Rough figures, taken from calculations and perturbed at random

At the approximate HSE06 level, a complex of the V_Hf defect and the Li_i defect at nearest-neighbour separation in monoclinic HfO2 (remark: the host may rearrange around v_Hf–Li_i(+2); a lower state of v_Hf–Li_i(+2) may be missing; v_Hf(+1) can rearrange into a lower defect; the host may rearrange around v_Hf(+1); a lower state of v_Hf(+1) may be missing) shows a binding energy for v_Hf(+1) + Li_i(+1) → v_Hf–Li_i(+2) of 1.75 eV.